Estimates, from a fitted model

ML-estimated mean atomic volume [Å³ per atom]:
Cs$_9$U$_6$FeO$_{24}$, 18.8
Rb$_6$Th$_3$Sb$_2$P$_8$S$_{32}$, 27
Na2UBr4O4, 24